Machine-learning estimates, not calculations

{"formula": "film of rhombohedral NaBiO₃(0001) on rhombohedral RhF₃(011̄2)", "xc": "ML-estimated r²SCAN+rVV10", "work per unit area to separate the interface into two free surfaces [J/m²]": 0.54}
{"formula": "film of cubic SrMg(110) on cubic HoTl(110)", "xc": "ML-estimated r²SCAN+rVV10", "work per unit area to separate the interface into two free surfaces [J/m²]": 1.46}
{"formula": "film of hexagonal VB₂(101̄1) on cubic YZn(110)", "xc": "ML-estimated r²SCAN+rVV10", "work per unit area to separate the interface into two free surfaces [J/m²]": 2.94}
{"formula": "film of hexagonal NdGa₂(0001) on hexagonal TaS₂(0001)", "xc": "ML-estimated r²SCAN+rVV10", "work per unit area to separate the interface into two free surfaces [J/m²]": 2.42}
{"formula": "film of CsCl-type HoHg(110) on rhombohedral KPrS₂(101̄4)", "xc": "ML-estimated r²SCAN+rVV10", "remark": "this method failed a lab check: work of separation", "work per unit area to separate the interface into two free surfaces [J/m²]": 0.92}
{"formula": "film of hexagonal Hf(101̄0) on 6H SiC(101̄0)", "xc": "ML-estimated r²SCAN+rVV10", "remark": "this method failed a lab check: work of separation", "work per unit area to separate the interface into two free surfaces [J/m²]": 5.31}
{"formula": "film of hexagonal MoS₂(0001) on tetragonal AlInP₂(112) [zincblende (110)]", "xc": "ML-estimated r²SCAN+rVV10", "work per unit area to separate the interface into two free surfaces [J/m²]": 0.26}
{"formula": "film of hexagonal Ti₂GaC(0001) on α-Mg₃Sb₂(101̄1)", "xc": "ML-estimated r²SCAN+rVV10", "remark": "this method failed a lab check: work of separation", "work per unit area to separate the interface into two free surfaces [J/m²]": 2.51}
{"formula": "film of tetragonal Ni₂B(101) on orthorhombic Ni₃B(001)", "xc": "ML-estimated r²SCAN+rVV10", "work per unit area to separate the interface into two free surfaces [J/m²]": 5.05}
{"formula": "R-3m KNdS2(10-11) on Fm-3m NaCl(100)", "xc": "ML-estimated r²SCAN+rVV10", "work per unit area to separate the interface into two free surfaces [J/m²]": 0.27}
{"formula": "film of marcasite-type CuSe₂(001) on tetragonal CuAlS₂(101)", "xc": "ML-estimated r²SCAN+rVV10", "remark": "this method failed a lab check: work of separation", "work per unit area to separate the interface into two free surfaces [J/m²]": 0.63}
{"formula": "film of hexagonal Ho(101̄1) on hexagonal Mg(0001)", "xc": "ML-estimated r²SCAN+rVV10", "work per unit area to separate the interface into two free surfaces [J/m²]": 1.76}
{"formula": "P4/nmm NaMgAs(001) on C2/c SrAl4O7(001)", "xc": "ML-estimated r²SCAN+rVV10", "work per unit area to separate the interface into two free surfaces [J/m²]": 0.63}
{"formula": "film of cubic AuZn(100) on rock-salt LiI(100)", "xc": "ML-estimated r²SCAN+rVV10", "remark": "this method failed a lab check: work of separation", "work per unit area to separate the interface into two free surfaces [J/m²]": 0.45}
{"formula": "film of tetragonal Pt₃Ge(101) on cubic LaPt₂(111)", "xc": "ML-estimated r²SCAN+rVV10", "work per unit area to separate the interface into two free surfaces [J/m²]": 3.67}
{"formula": "Pmmn Cu3Al(021) on I4/m Nb4N5(100)", "xc": "ML-estimated r²SCAN+rVV10", "work per unit area to separate the interface into two free surfaces [J/m²]": 2.13}
{"formula": "film of α-Pt₂Si(112) on tetragonal Nb₃Si₂(100)", "xc": "ML-estimated r²SCAN+rVV10", "work per unit area to separate the interface into two free surfaces [J/m²]": 3.63}
{"formula": "film of tetragonal FeNi(100) on tetragonal W₂B(001)", "xc": "ML-estimated r²SCAN+rVV10", "work per unit area to separate the interface into two free surfaces [J/m²]": 4.88}
{"formula": "film of orthorhombic Ba₂PdF₆(100) on cubic CsAu(100)", "xc": "ML-estimated r²SCAN+rVV10", "work per unit area to separate the interface into two free surfaces [J/m²]": 0.64}
{"formula": "film of fcc Pd(100) on rhombohedral HgIn(101̄4)", "xc": "ML-estimated r²SCAN+rVV10", "work per unit area to separate the interface into two free surfaces [J/m²]": 3.12}
{"formula": "film of trigonal HfTe₂(0001) on fcc Al(110)", "xc": "ML-estimated r²SCAN+rVV10", "work per unit area to separate the interface into two free surfaces [J/m²]": 0.48}
{"formula": "La(001) on BaO-ended BaTiO3(001) (cubic perovskite structure)", "xc": "ML-estimated r²SCAN+rVV10", "remark": "this method failed a lab check: a work of adhesion's change between two substrates", "reversible work per unit area to separate the interface into two free surfaces [J/m²]": 1.04}
{"formula": "R-3m CuRhO2(10-14) on P42/mnm TiO2(110)", "xc": "ML-estimated r²SCAN+rVV10", "work per unit area to separate the interface into two free surfaces [J/m²]": 2.36}
{"formula": "film of tetragonal CoSn₂(110) on 1T-PdTe₂(0001)", "xc": "ML-estimated r²SCAN+rVV10", "work per unit area to separate the interface into two free surfaces [J/m²]": 1.17}